Estimates, from a fitted model

# ML-estimated θ_D [K]; ML-estimated thermal conductivity λ [W/(m K)]; ML-estimated enthalpy of formation [eV/atom]; ML-estimated volume per atom [Å³ per atom]
MgNi2Tl is 240 53 -0.10 14.88
Ga₆Ir is 290 11 -0.31 16.95
NbBeMn [Im-3m, No. 229] is 460 15 -0.19 12.77
Sn₂KAs₂ is 200 4.7 -0.35 28.2
Cu₃NaO₁₂Os₄ is 460 8 -1.1 10.42
V₁.₁Ru₀.₉ is 430 15 -0.25 13.54
EuCd2Ir2 is 190 20 -0.28 20.8
Fe₀.₉₅Sn₀.₀₅ is 420 32 0.02 12.21
Pd₄TlPr is 220 16 -0.64 18.22
GaAlSb₂ is 280 18 -0.25 28.6
Zn₄Mn₂Ag₂Ge₄O₁₅ is 340 2.1 -1.8 13.21
IrAsTe is 330 10 -0.55 19.36
CaCo2Sn2P4 is 390 7.3 -0.54 17.73
Sr₀.₉₈₅Ba₀.₀₀₇V₀.₉₄Mn₀.₀₆O₂.₉₁ is 560 7.9 -3.0 11.45
Ga2O6Sr3 is 410 3.5 -2.8 13.99
AuFe2P2 is 350 9 -0.31 13.49
SbTe is 170 1.0 -0.12 31.7
FeSb (iron monoantimonide) is 320 5.6 -0.08 17.70
Rb₂CsBN₂ is 170 1.0 -0.57 24.1
Os₀.₇₈Pt₀.₂₂ is 400 49 0.04 14.18
MgSiSb2 is 250 10 -0.15 29.2
RbLuMo₂O₈ is 250 2.4 -2.5 16.66
ClMgNi is 300 14 -1.0 18.24
YNAu is 280 5.8 -1.1 17.18